Estimates, from a fitted model

For each compound: ML-estimated band-gap energy [electronvolts]; ML-estimated melting temperature [K]; ML-estimated Young's modulus [GPa]
Tl<sub>0.19</sub>Te<sub>0.81</sub>, 0.47 677 31.0
CdSe0.97S0.03, 1.74 1482 42.8
Tl<sub>3</sub>Zn<sub>2</sub>Ga<sub>3</sub>Te<sub>8</sub>, 1.12 982 37.5
CsLaSe<sub>2</sub>, 3.20 1608 48.0
Cr0.25S0.75PbO4, 3.23 993 46.6
LaO<sub>3</sub>S<sub>3</sub>Sm<sub>3</sub>, 2.88 2066 119
Rb<sub>2</sub>SiSe<sub>3</sub>, 2.71 907 18.3
Cs<sub>0.1</sub>K<sub>1.9</sub>MgSe<sub>2</sub>, 3.31 1157 26.2